Machine-learning estimates, not calculations

R-3m Sb(0001) on Fm-3m NiSi2(111) by ML-r2SCAN+rVV10 => work of separation 0.65 J/m²